Zn10InGa3O16 (P2/m) was studied in ML-r²SCAN, where its hole effective mass equals 2.33 m₀.
Within ML-r2SCAN+rVV10, PbHg3Cl8 (R-3m) is found to have a hole effective mass of 2.51 m₀.
Ga3HfF9 (R-3) was studied in ML-r²SCAN, where its hole effective mass equals 2.40 m₀.
Fr2PCl5 (I4mm) was studied in ML-r2SCAN+rVV10, where its hole effective mass equals 2.71 m₀.